HfNbGaC (space group P63mc) / ML-r2SCAN, quasi-harmonic to first order / average linear CTE at 300 K (r2SCAN) 6.9 ppm/°C
Zr5O3 (space group P-3c1), (0001) surface / ML-r2SCAN meta-GGA / surface energy 1.61 J m-2
V2CoPd9 (space group P4/mmm) / ML-r2SCAN meta-GGA / Drude plasma frequency 3.18 eV
copper (Cu), dilute Ta solute / ML-r2SCAN meta-GGA / solution energy referenced to the solute's elemental chemical potential 1.39 eV